Surrogate-model predictions

## Zn(0001) on TiO2(110) (brookite structure)
ML-r²SCAN+rVV10 results
remark: this method failed a lab check: a work of adhesion's change between two substrates
work of separation: 0.5 J/m²

## VNi₃(101) on top of PdGa(110)
ML-r²SCAN+rVV10 results
work of separation: 3.8 J/m²